Estimated by a model fitted to DFT

crystal	theory	W$_{sep}$ [J/m2]
R-3c Ni3C(01-12) on P6422 TaSi2(10-11)	estimated r²SCAN+rVV10	4.39
monoclinic ZrO$_{2}$(110)/BiSe$_{2}$(10$\bar{1}$)	estimated r²SCAN+rVV10	0.68